crystal  space group  theory  electron effective mass m* [m₀]
C24H28N2O6  P-1  ML-r²SCAN+rVV10  6.7
Cs4InPCl12  P2_12_12_1  ML-r²SCAN+rVV10  2.45